Learned estimates of DFT results for known or invented materials (not first-principles results).

We ran ML-r2SCAN on Ge4La2Ni3Pt (space group P-4m2) and found that its density of states at the Fermi energy is 0.569 per eV per atom.
We ran ML-r2SCAN on CoSbTi2 (space group P21/m) and found that its density of states at the Fermi energy is 0.64 per eV per atom.